Every entry in this file is a machine-learned estimate of what the listed functional would return, not a calculated or measured result. Some random noise has been added.

Modelling Cu on Si's site next to O on Si's site in diamond cubic Si (Fd-3m) with ML-HSE06 hybrid DFT, one finds that the complex binding energy for neutral pair from neutral constituents (> 0 is attractive) is 1.61 eV.
ML-HSE06 hybrid DFT | a complex of a Zn-for-Si substitution and a Cd-for-Si substitution in zinc blende Si0.5Ge0.5 (F-43m, no. 216, ordered arrangement of the alloy atoms) | binding energy Eb for neutral pair from neutral constituents (positive = bound) | about 0.6 eV
Note that the ML-HSE06 hybrid DFT binding energy E_b (> 0 is attractive) for neutral defects for Bi on Si's site next to Re on Si's site in diamond cubic Si (Fd-3m) is about 1.2 eV.
Note that the ML-HSE06 hybrid DFT complex binding energy for neutral pair from neutral constituents (positive = bound) for Ru on Ge's site next to interstitial Co in diamond-cubic Ge (Fd-3m) is 0.9 eV.
For a nearest-neighbor F_{i}–F_{i} pair in diamond-cubic germanium (Fd-3m, No. 227), ML-HSE06 hybrid DFT gives the pair binding energy for neutral pair from neutral constituents (positive = bound) as about 1.0 eV.
Turning to a substitutional scandium atom next to a substitutional tin atom in Si-I, the ML-HSE06 hybrid DFT pairing energy (positive means attraction) for neutral defects amounts to 0.5 eV.
The predicted interstitial binding energy (relative to the existing neutral cluster and a distant neutral interstitial, positive if bound) for a dopant-vacancy complex of composition Ga2V in diamond cubic Si with one Ni atom in an interstitial position attached, using ML-HSE06 hybrid DFT, is 2.5 eV.
Within ML-HSE06 hybrid DFT, the complex binding energy for neutral defects (positive means attraction) for a substitutional calcium atom complexed with a substitutional barium atom (Ca<sub>Ge</sub>–Ba<sub>Ge</sub>) in diamond-cubic germanium comes to 2.28 eV.
What does ML-HSE06 hybrid DFT give for the Eb for neutral pair from neutral constituents (energy released on pairing) of cadmium substituting for germanium adjacent to the fluorine interstitial in zinc-blende SiGe (an ordered alloy)? 1.7 eV.
The ML-HSE06 hybrid DFT data give the E_bind (neutral pair from neutral constituents, positive = bound) for Mn_Si–Re_Si in diamond cubic silicon as 1.6 eV.
With ML-HSE06 hybrid DFT, the binding energy (energy cost of separating the pair) for neutral defects for a Fe–C defect pair (Feᵢ–Cᵢ) in zinc-blende Si₀.₅Ge₀.₅ (an ordered alloy) is 1.7 eV.
